Estimates for ideal, clean interfaces

Fm-3m NaBr(100)/Fd-3m ZnGa2O4(100) junction / ML-r2SCAN+rVV10 / work of separation: 0.78 J m-2
Fm-3m NiSi2(110) on I4/mmm Gd2BiO2(103) / ML-r2SCAN+rVV10 / work of separation: 1.28 J m-2
P6_3/mcm Zr5Si3(0001)/Amm2 La4O4Se3(100) junction / ML-r2SCAN+rVV10 (remark: this method failed a lab check: work of separation) / work of separation: 1.6 J m-2
Pnma IrSi(010)/P6_3/mmc Ru2B3(10-10) junction / ML-r2SCAN+rVV10 / work of separation: 3.81 J m-2
P6/mmm NbAu2(10-10) on P63/mmc ScTe(10-11) / ML-r2SCAN+rVV10 / work of separation: 2.6 J m-2
P-62m Pd2Si(10-10) on Fm-3m PbF2(111) / ML-r2SCAN+rVV10 (remark: this method failed a lab check: work of separation) / work of separation: 0.83 J m-2
C2/m Nb6C5(110)/Pm-3m TiIr3(100) junction / ML-r2SCAN+rVV10 / work of separation: 4.52 J m-2
P-62m Pd2Si(11-21)/Cmcm Hf3AlN(001) junction / ML-r2SCAN+rVV10 / work of separation: 3.44 J m-2
P2_13 CoSi(110)/Fd-3m Fe3O4(100) junction / ML-r2SCAN+rVV10 / work of separation: 2.03 J m-2
Ccce AuSn4(010) on I4/mmm Ba2ZrO4(001) / ML-r2SCAN+rVV10 (remark: this method failed a lab check: work of separation) / work of separation: 0.65 J m-2
R-3m B6As(10-11)/Fd-3m C(110) junction / ML-r2SCAN+rVV10 / work of separation: 3.54 J m-2
KCl(110) (rock salt type)–AgMg(110) interface / ML-r2SCAN+rVV10 (remark: this method failed a lab check: a work of adhesion's change between two substrates) / work of separation: 0.37 J m-2
Fd-3m SrPd2(100)/P-4m2 Ga2AsP(001) [zincblende (100)] junction / ML-r2SCAN+rVV10 (remark: this method failed a lab check: work of separation) / work of separation: 2.58 J m-2
Pnma GeSe(100)/R-3m NaHoS2(10-11) junction / ML-r2SCAN+rVV10 / work of separation: 0.41 J m-2
Imma BaAg2(112)/Fm-3m TiC(100) junction / ML-r2SCAN+rVV10 / work of separation: 1.41 J m-2
P6/mmm YSi2(10-11)/Pm-3m Sr3BiN(110) junction / ML-r2SCAN+rVV10 (remark: this method failed a lab check: work of separation) / work of separation: 0.73 J m-2
Fd-3m YRh2(110) on F-43m GaP(100) / ML-r2SCAN+rVV10 (remark: this method failed a lab check: work of separation) / work of separation: 3.31 J m-2
Pm-3m FeCo(110)/I4/mmm TiAl3(001) junction / ML-r2SCAN+rVV10 / work of separation: 4.33 J m-2
P63/mmc CuAlO2(10-10) on P42/mnm TiO2(100) / ML-r2SCAN+rVV10 / work of separation: 1.44 J m-2
P4_2/mnm MoO2(100)/Fm-3m PtIn2(111) junction / ML-r2SCAN+rVV10 / work of separation: 0.87 J m-2
P4_2/mnm Ti2N(111)/C2/m Zn2V2O7(021) junction / ML-r2SCAN+rVV10 (remark: this method failed a lab check: work of separation) / work of separation: 3.56 J m-2
V-terminated V3Si(001) (A15 type)–Au(001) interface / ML-r2SCAN+rVV10 (remark: this method has passed no lab check, and failed one on pairs that react) / work of separation: 3.57 J m-2
P4/nmm LaCuOSe(100)/P6_3/mmc SrCuAs(10-10) junction / ML-r2SCAN+rVV10 / work of separation: 1.04 J m-2
Fm-3m Au(111)/Pm-3m YbIn(100) junction / ML-r2SCAN+rVV10 / work of separation: 2.74 J m-2
P-6m2 NbN(10-10) on C2/m Nb6C5(11-1) / ML-r2SCAN+rVV10 / work of separation: 2.59 J m-2
P63/mmc Sr(0001) on P42/mnm V8N(110) / ML-r2SCAN+rVV10 / work of separation: 1.82 J m-2
Fm-3m Cu(111)/F-43m AlSb(111)B junction / ML-r2SCAN+rVV10 (remark: this method failed a lab check: work of separation) / work of separation: 1.73 J m-2
Cmcm Hf3AlN(021) on Im-3m Fe(110) / ML-r2SCAN+rVV10 / work of separation: 4.45 J m-2
I4/mmm Ba3In2O6(001)/P4_2/ncm AuI(001) junction / ML-r2SCAN+rVV10 / work of separation: 0.35 J m-2
Pnma BaCu2Se2(001) on R-3m RbTmO2(10-14) / ML-r2SCAN+rVV10 / work of separation: 0.93 J m-2
Fm-3m NiSi2(110) on Cmcm YGe3(010) / ML-r2SCAN+rVV10 / work of separation: 2.41 J m-2
Pm-3m SrMg(111)/Pm-3m ScAl3(111) junction / ML-r2SCAN+rVV10 / work of separation: 1.9 J m-2